ML estimates:

At the ML-r2SCAN level, the AlP(001)/V3Pd interface shows an interfacial energy σ of 0.6 J m⁻².
According to ML-r2SCAN, a neutral Mg vacancy in LaIr2Mg2 (space group P4/mmm) (Mg-rich) has a formation energy of 2.0 eV.
According to ML-r²SCAN+rVV10 with HSE06 band edges, Cmcm TiSi2(010) on F-43m AlAs(100) (remark: this method failed a lab check) has an n-type SBH of 1.1 eV.
At the ML-r2SCAN level, SrMg2Ge(001) (space group P4/nmm) shows an E_surf of 0.5 J m⁻².
At the ML-r2SCAN level, NdNiGe2 (space group Cmcm) shows a ΔE_f of -0.8 eV/atom.
At the ML-r²SCAN+rVV10 level, FeAs2(010) (Pnnm) with an Al(100) (Fm-3m) overlayer (remark: this method failed a lab check) shows a work of separation of 1.7 J m⁻².
At the ML-HSE06 level, an interstitial H atom (H_i) in PdGeO4 (space group C2/m) (remark: further charges may be stable) shows a charge-state transition level (+/0) referenced to the VBM of 2.1 eV.
According to ML-r2SCAN, Mg4ZnIn5 (space group P4/mmm) has a plasma energy of 8.6 eV.